Estimates, from a fitted model

# ML-estimated formation enthalpy [eV per atom]; ML-estimated volume per atom [Å³ per atom]
ThNi3 -0.40 15.46